Estimates for ideal, clean interfaces

AgBr(110) deposited on Cu₂ZnGeSe₄(101)
functional: ML-estimated r2SCAN+rVV10
interface separation energy: 0.64 J/m2